compound & space group & method & m$_{e}$* in the ab plane [m0] \\
\hline
TlNa$_{2}$BiS$_{4}$ & I-42m & ML-r2SCAN+rVV10 & 0.53 \\
MgMnSi$_{4}$O$_{10}$ & P4/ncc & ML-r2SCAN+U & 0.56 \\